Estimates, from a fitted model

Columns: ML-estimated elastic stiffness c_11 [GPa]; ML-estimated bulk modulus [GPa]; ML-estimated mean atomic volume [Å³]
intermetallic Al0.29Pt3.71: 355 282 14.94
titanium vanadium oxide (TiV2O7): 145 58 15.24
F2: 6.3 4.01 15.15
rubidium strontium fluoride (RbSrF3): 87 42.7 20.1
scandium aluminum nitride (Sc0.7Al0.3N): 395 201 10.66
K2SBr6 (Fm-3m, #225): 22.8 16.7 30.5
intermetallic TaNi: 293 210 14.27
Zn2CO4: 139 101 10.99
LiB4F13: 22.4 10.7 12.19
intermetallic HfCa2 (I4_1/amd, #141): 49.5 30.2 34.4
Zn0.74Fe0.18Mg0.08Ga0.597Al1.393O4: 299 205 9.89
intermetallic Mg0.7Cd0.3: 70 40.3 22.0
Si0.5Pt3.5 (Pm-3m): 331 275 14.72
Co0.99Mn0.01O2H2: 129 53 8.02
CeC12Ir4: 293 169 12.36
lithium samarium chloride (LiSmCl4): 49.4 34.4 23.6